Approximate values: calculated results with some random noise added.

The approximate DFT-r2SCAN prediction for the E_mig for 3D diffusion of interstitial phosphorus (Pᵢ) diffusion in GaAs (gallium(III) arsenide) (1+ charge state) is 0.49 eV.
The value we adopt for the approximate r2SCAN with HSE06 band edges Schottky barrier Φn of Co2Si on H-terminated diamond(110) (remark: this method failed its lab check) is about 5.0 eV.
As for the Mg₀.₃₇₅Cd₀.₆₂₅Se/Cd₀.₅Hg₀.₅Se interface (substrate: GaSb(001)), the CBM of the second layer relative to the first layer with approximate HSE06+SOC comes out at -1.4 eV.
Within approximate DFT-r2SCAN, the interface segregation energy E_seg with respect to bulk Si for a substitutional Sn impurity (Ge or Si site) at the Si₀.₅Ge₀.₅-on-Si(110) interface (1.19×10¹⁴ per cm²) (remark: the alloy is an ordered stand-in) comes to about -0.02 eV.
For interstitial bromine (Brᵢ) diffusion in ZnO (zinc(II) oxide) (1+ charge state) (remark: In r2SCAN a form with the displaced host atom further from the guest, or the host further rearranged, lies up to 0.2 eV below the lowest compact form), we find the approximate DFT-r2SCAN upper-bound estimate of the three-dimensional migration energy barrier to be 0.4 eV.
Property: lowest energy found at a separation of 5.06 Å relative to the nearest-neighbor pair (charge state +1); system: a molybdenum substitutional on tungsten paired with a chlorine substitutional on sulfur in tungstenite (tungsten disulphide) (P6₃/mmc, no. 194); approximate DFT-r2SCAN value: about -0.08 eV.
The short answer is that the approximate DFT-r2SCAN solute-vacancy binding energy (positive = attractive) for migration of the Mg_{Mo}–V_{Mo} pair in Mo (molybdenum) is about 0.14 eV.
[approximate DFT-r2SCAN] The VBM of Ge relative to Si for the Ge/Si(111) heterojunction is about 0.71 eV.
According to approximate HSE06 (Ansatz, unrelaxed, k points: 2, spin orbit: False), the energy change on segregation from the bulk for substitutional Sb on Si site 4 (3 Ti and 2 Si neighbors) in layer 2 of the a-Ti₀.₅₀Si₀.₅₀/Si interface (sample 11) equals -2.18 eV.
The approximate DFT-HSE06 data give the binding energy of the complex for neutral pair from neutral constituents (isolated defects minus complex) for a scandium substitutional on hafnium paired with a sulfur substitutional on oxygen in monoclinic hafnia (remark: a level of S_O–Sc_Hf may be missing) as 1.4 eV.
System: interstitial lithium (Liᵢ) diffusion in ZrO₂ (zirconium dioxide) (P2₁/c, no. 14, monoclinic, 1+ charge state); functional: approximate DFT-r2SCAN; upper-bound estimate of the three-dimensional migration energy barrier: about 2.54 eV.
For interstitial titanium (Tiᵢ) diffusion in La₂O₃ (lanthana) (P3̄m1, no. 164, hexagonal, 4+ charge state) (remark: The lowest form's or the saddle's largest moves, in the smaller cell and then in HSE06, add up to over 0.8 Å, so HSE06's value is less sure), the ΔEm for migration in the (0 0 1) plane expected from approximate DFT-HSE06 is about 0.98 eV.
At the approximate DFT-HSE06 level, the metastable E_CBM - E(+2/+1) for a carbon interstitial paired with a substitutional aluminum dopant in diamond (carbon) (remark: Al_C–C_i(+2) has rearranged away from the named sites) is about 3.79 eV.
For reference, the approximate r2SCAN with HSE06 band edges Schottky barrier Φp for Er₅Si₃ deposited on silicon(100), with interfacial Se (remark: this method failed its lab check; 4f levels left out) is 1.37 eV.
The approximate DFT-HSE06 prediction for the ΔEm for migration in the (0 0 1) plane of interstitial sulfur (Sᵢ) diffusion in La₂O₃ (lanthana) (P3̄m1, no. 164, hexagonal, 2+ charge state) is about 1.73 eV.
With exchange and correlation described by approximate DFT-HSE06, the E(0/-1) - E_VBM for hydrogen at an interstitial site paired with a carbon substitutional on oxygen in alpha-quartz silicon dioxide (P3₂21, no. 154) is about 5.32 eV.
The approximate DFT-HSE06 value of the metastable E_CBM - E(+1/0) for a nitrogen substitutional on oxygen paired with a nitrogen substitutional on oxygen in bixbyite scandia is 2.8 eV.
